Neural-network predictions

| crystal | method | specific interface energy γ$_i$ [J/m^2] |
|---|---|---|
| Pt2Si on AlN(0001) | ML-DFT-r2SCAN | 1.84 |
| RuO$_2$–AlGaAs$_2$ (001) interface | ML-DFT-r2SCAN | -3.92 |
| Sb on N-terminated diamond(001) | ML-DFT-r2SCAN | 3.59 |
| Er$_5$Ga$_3$–Ge (110) interface | ML-DFT-r2SCAN | -1.19 |
| RuB$_2$–AlN (000$\bar{1}$) interface | ML-DFT-r2SCAN | 2.29 |
| TiS–Si (111) interface, with Mo segregated at the interface | ML-DFT-r2SCAN | 0.86 |
| Pd$_3$Pb–Cd$_2$SeTe (001) interface | ML-DFT-r2SCAN | 0.50 |
| LaIr$_5$–InAlP$_2$ (001) interface | ML-DFT-r2SCAN | -0.83 |
| Ta$_2$B–CdS (0001) interface | ML-DFT-r2SCAN | 0.62 |
| YB$_{12}$–InAlP$_2$ (110) interface | ML-DFT-r2SCAN | 1.59 |
| NiSi$_2$–Cd$_2$SeTe (001) interface | ML-DFT-r2SCAN | 0.99 |
| Ti2AlN on ZnS(001) | ML-DFT-r2SCAN | -1.14 |
| V2Ga5 on BP(001) | ML-DFT-r2SCAN | 1.44 |
| PtSn–F-terminated diamond (001) interface | ML-DFT-r2SCAN | -3.04 |
| MoIr$_3$–AlN (10$\bar{1}$0) interface | ML-DFT-r2SCAN | 2.90 |
| NiBi$_2$–AlP (001) interface | ML-DFT-r2SCAN | 0.73 |